Properties predicted by machine learning for materials that may not exist.

Calculations on V2B3 on GaN(000-1) with ML-r2SCAN with HSE06 band edges (remark: this method failed a lab check) yield an electron barrier of 0.58 eV. Calculations on BaMg5Ga2 (Immm) with ML-r2SCAN yield a phonon-limited resistivity at 300 K of 24.6 μΩ cm. With ML-r2SCAN, we obtain for PbZrS3 (Amm2, orthorhombic) an electronic permittivity by r2SCAN of 8.7. Calculations on a (102)-oriented surface of Sr3CuAu2 (Pnma, orthorhombic) with ML-r2SCAN+rVV10 yield a surface energy of 0.66 J/m².